Compound; Space group; Theory; Predicted minimum direct energy gap [eV]
ZnAl2SiO6; Cmcm; ML-DFT-r2SCAN; 4.35
ordered P2Te1.5S1.5; Cm; ML-DFT-HSE06; 0.98
Be2Si3C4; P-4m2; ML-DFT-HSE06; 1.78
Ga2K2Te3; C2/m; ML-r2SCAN+rVV10; 1.39
SnNaAs; P-42m; ML-r2SCAN+rVV10; 0.65
ordered In0.5Al0.5F3; Fm-3m; ML-DFT-HSE06; 7.61
Sn4Ag2GaYSe8; Cm; ML-r2SCAN+rVV10; 0.89
Ba7YF17; F-43m; ML-DFT-HSE06; 8.51